Estimated by a model fitted to DFT

HfZrO4 (Pc), first-neighbour pair formed by the Sc_Zr substitutional defect and Se substituting for O, an ordered alloy | surrogate HSE06 (remark: shallow levels aren't counted) | thermodynamic +1/-1 level above the valence band: 2.11 eV
hexagonal La2O3, complex of C substituting for La and one Zn atom in place of a host La atom at nearest-neighbour separation | estimated HSE06 (remark: shallow levels aren't counted) | transition level above valence band (+2/+1): 0.86 eV
polar orthorhombic HfO2 (Pca21), Sc_Hf-Cr_i complex | ML-HSE06 (remark: shallow levels aren't counted) | E(-2/-3) − E_VBM: 5.52 eV
cubic BN, As_B-Se_N complex | surrogate HSE06 (remark: shallow levels aren't counted) | thermodynamic charge transition level (+3/+1) from the valence band: 2.51 eV
wurtzite AlN, Mn on Al's site next to Mo on Al's site | ML-estimated HSE06 (remark: shallow levels aren't counted) | ε(-1/-2) − E_V: 5.16 eV
bulk 2H-MoS2, Zn replacing a Mo atom beside substitutional Ti on the Mo sublattice | ML-estimated HSE06 (remark: shallow levels aren't counted) | transition level above valence band (0/-1): 0.05 eV
wurtzite GaN (P63mc), nearest-neighbor pair of a N_i interstitial and a niobium atom occupying a gallium site | surrogate HSE06 (remark: shallow levels aren't counted) | ε(+2/+1) referenced to the valence band edge: 1.12 eV
silicon, Ag_Si-V_Si complex | surrogate HSE06 (remark: shallow levels aren't counted) | energy of the 0/-1 transition above the valence band top: 0.41 eV